Task: estimate the ML-r²SCAN+rVV10 result for Ga2CCl2 (space group R-3m).
Answer: formation energy per atom -0.69 eV atom⁻¹

Task: estimate the ML-DFT-r2SCAN result for the (10-2) surface of TiNbSn2 (space group Pm).
Answer: workfunction 4.32 eV